Estimated by a model fitted to DFT

According to ML-estimated r2SCAN+rVV10, Si3N4(10-10) (P63/m) covered by Ni3Se2(10-11) (R32) (remark: this method failed a lab check: work of separation) has an ideal work of separation (W_sep) of 1.49 J/m².
According to ML-estimated r2SCAN+rVV10, R-3m RbLaO2(0001) on Fdd2 Ba3P4(100) has an ideal work of separation (W_sep) of 0.2 J/m².